The ML-estimated lattice parameter a of PPb (space group No. 194) is of order 5.46 Å.
The ML-estimated lattice parameter a of Nb3Rh0.09Au0.91 (space group No. 223) is of order 4.95 Å.